Estimates, from a fitted model

# ML-estimated Poisson's ratio; ML-estimated Debye temperature [K]; ML-estimated shear modulus [GPa]; ML-estimated incompressibility [gigapascals]
ScCuSe2 is 0.30 250 30.9 64
Nb₁₂Se₂₉ is 0.24 220 25.1 44
Pt₄N is 0.38 210 66 250
Pt₃La₄ is 0.38 150 16.9 67
Na0.98Ag0.02F is 0.24 480 28.7 47
Ga₂O₇Sm₂Sr is 0.27 500 83 160
Zr₁.₀₃Se₀.₅S₁.₅ is 0.22 260 25.6 38